# Values estimated by a neural network for known or invented materials (not calculations)

Q: What does ML-HSE06 give for MgO8Sb3 (space group Pm-3m)?
A: The formation energy is -1.42 eV/atom.

Q: What does ML-r2SCAN give for As2Ga2Mg (space group R-3m)?
A: The formation energy is -0.42 eV/atom.

Task: estimate the ML-r2SCAN result for Al3Ga3Si2Rh8 (space group P-1).
Answer: formation energy -0.84 eV/atom

Q: What does ML-r2SCAN give for Ni7Pd (space group Fmmm)?
A: The formation energy is 0.05 eV/atom.

Q: What does ML-r2SCAN give for La8Mg2Pd (space group C2/m)?
A: The formation energy is -0.16 eV/atom.

Task: estimate the ML-r2SCAN result for NiTe5 (space group Cmmm).
Answer: formation energy 0.01 eV/atom

Q: What does ML-r2SCAN+rVV10 give for MgSn8Ge7S21O3 (space group Pnma)?
A: The formation energy is -0.63 eV/atom.

Q: What does ML-r2SCAN+D4 give for Cs4Se14Ta7 (space group P-6)?
A: The formation energy is -1.13 eV/atom.

Q: What does ML-r2SCAN+rVV10 give for AgO3ScSn (space group Pnma)?
A: The formation energy is -2.15 eV/atom.

Task: estimate the ML-r2SCAN result for Al2O4Pd (space group Pbcn).
Answer: formation energy -2.44 eV/atom

Q: What does ML-r2SCAN+rVV10 give for Ba2SSe3 (space group P1)?
A: The formation energy is -1.61 eV/atom.

Q: What does ML-r2SCAN give for N8Nb3Sr4Zr (space group R-3m)?
A: The formation energy is -1.30 eV/atom.

Task: estimate the ML-r2SCAN+U result for NiAlSnO6 (space group P1).
Answer: formation energy -1.78 eV/atom

Task: estimate the ML-r2SCAN+rVV10 result for FeRhSe3 (space group Pmn21).
Answer: formation energy -0.39 eV/atom

Q: What does ML-r2SCAN give for Ga2Ge2Ta (space group P3m1)?
A: The formation energy is 0.00 eV/atom.

Task: estimate the ML-r2SCAN result for Ge3O32RhSbSn11 (space group Fmm2).
Answer: formation energy -1.76 eV/atom